# Approximate values from a learned model for materials that may not exist (not simulated directly)

Y2Ru2Ga3 (P-1), (0 0 1) surface plane by ML-r2SCAN → surface formation energy 1.39 J/m2
CdInSbTe (R3m), Li on the Cd site (LiCd) by ML-r2SCAN+rVV10 with HSE06 band edges (remark: further charges may be stable) → E(0/-) - E_VBM 0.01 eV
Sc2CoAs (P4/mmm) by ML-r2SCAN → plasma energy 3.01 eV
HfTi4Te10 (P-3m1) by ML-HSE06 → predicted Eg 0.00 eV
Ca2LaAgAsBr5 (R-3m) by ML-HSE06 → predicted Eg 2.35 eV
ScY/amorphous HfO2 stack by ML-r2SCAN (remark: a learned potential made the glass) → unrelaxed interfacial separation energy per unit area 4.16 J/m2
Sc3GaO6 (R-3), interstitial O, in the growth that favours it most by ML-r2SCAN with HSE06 band edges (remark: further charges may be stable) → defect formation energy E^f for a mid-gap Fermi level 2.11 eV
NaCl(110) on top of SnO2(100) by ML-r2SCAN+rVV10 with HSE06 band edges → VBO (NaCl relative to SnO2) 0.07 eV